Estimates for ideal, clean interfaces

cubic Ti₃AlN(110) covered by cubic Fe₃Al(110)
functional: surrogate r2SCAN+rVV10
interfacial work of separation: 4.08 J m⁻²

trigonal SnS₂(0001) covered by cubic GeTe(111)
functional: surrogate r2SCAN+rVV10
interfacial work of separation: 0.27 J m⁻²